Within ML-DFT (r2SCAN), KBa4Bi3O12 (Im-3m) is found to have a longitudinal sound velocity v_L of 4.8 km/s. Within ML-DFT (r2SCAN), CdB4 (#127) is found to have a longitudinal sound velocity v_L of 8.0 km/s. CoSrBS4O4 (#1) was studied in ML-DFT (r2SCAN), where its longitudinal sound velocity v_L equals 4.8 km/s. Within ML-DFT (r2SCAN), Cr3Pd2 (R-3m) is found to have a longitudinal sound velocity v_L of 5.0 km/s.